Estimates for ideal, clean interfaces

Calculations on the rhombohedral Ga2O3 (10-11)/cubic LaN (100) interface with ML-predicted r2SCAN+rVV10 yield a work of separation of 1.7 J/m².

With ML-predicted r2SCAN+rVV10, we obtain for the hexagonal NiAs (10-10)/orthorhombic inverse perovskite Sr3SiO (100) interface (remark: this method failed a lab check: work of separation) a work of separation of 1.7 J/m².

With ML-predicted r2SCAN+rVV10, we obtain for the body-centered cubic W (110)/wolframite-type InNbO4 (010) interface (remark: this method failed a lab check: work of separation) a work of separation of 2.1 J/m².

Calculations on the tetragonal Sr2Nb5O9 (001)/rutile-type IrO2 (100) interface with ML-predicted r2SCAN+rVV10 yield a work of separation of 2.5 J/m².